Q: What does ML-r²SCAN+rVV10 give for Pa(OH)5·H2O in Cm?
A: The electron effective mass is 26.7 m_e.

Q: What does ML-r²SCAN+rVV10 give for PaRbS3Zn in Cmcm, #63?
A: The electron effective mass is 4.0 m_e.

Task: estimate the ML-r2SCAN meta-GGA result for Be6Ge3S14 in P-42m, #111.
Answer: electron effective mass 0.84 m_e

Task: estimate the ML-r²SCAN+U result for CrLiO8P2Zn in P3, #143.
Answer: electron effective mass 10.2 m_e

Task: estimate the ML-r²SCAN+rVV10 result for Ge2MgSe5 in Cmcm, #63.
Answer: electron effective mass 0.30 m_e

Task: estimate the ML-r2SCAN meta-GGA result for F6GeHgNa in P-31c, #163.
Answer: electron effective mass 0.72 m_e

Q: What does ML-r2SCAN meta-GGA give for BaGe2O7Ti2 in Pnma, #62?
A: The electron effective mass is 3.0 m_e.

Task: estimate the ML-r²SCAN+rVV10, without spin-orbit coupling, over all directions result for SrPbS2 in R-3m.
Answer: electron effective mass 0.32 m_e